Machine-learning estimates, not calculations

ML-estimated r²SCAN+rVV10 run on Pnma SrGd2O4(100) on Immm Sr2PdO3(001) finished: work of separation = 1.1 J/m²
ML-estimated r²SCAN+rVV10 run on rhombohedral Pt2Te3(0001)/antiperovskite Ti3InN(100) stack finished: work of separation = 1.7 J/m²